Estimates from a network trained on simulations for real and hypothetical materials (not calculations)

Formula & Symmetry & Case & Functional & Remark & Result \\
\hline
aluminum-tellurium glass (12 at.% Al and 88 at.% Te) & - & - & ML-r2SCAN with HSE06's shift & a learned potential made the glass; this method failed a lab check & predicted optical band gap (Tauc) 0.61 eV \\
Cr$_{3}$Ir & Immm & - & ML-r²SCAN & - & plasma frequency 3.07 eV \\
MgAlAsTe & Immm & - & ML-TASK & - & predicted band gap 2.52 eV \\
LaB3C3 & R-3c & (0001) surface & ML-r²SCAN & - & E$_{vac}$ − E$_{F}$ 2.06 eV \\
RbNdO$_{2}$ & R$\bar{3}$m & - & ML-r2SCAN+rVV10 & without LO-TO splitting & highest phonon wavenumber at q = 0 (without LO–TO splitting) 447 1/cm \\
Ce$_{2}$CuGa$_{3}$ & P6/mmm & - & ML-r²SCAN & - & mean linear CTE at 300 K 12.6 ×10⁻⁶ K⁻¹ \\
ZnP$_{2}$O$_{6}$ & Pbcn & V$_{O}$, under the most favorable growth conditions for the defect & ML-r2SCAN with HSE06 band edges & further charges may be stable & E$_{form}$ (E$_{F}$ at midgap) 1.46 eV \\
V$_{7}$Ru$_{2}$Mo$_{2}$ & C2/m & (110) facet & ML-r²SCAN & - & E$_{vac}$ − E$_{F}$ 4.07 eV \\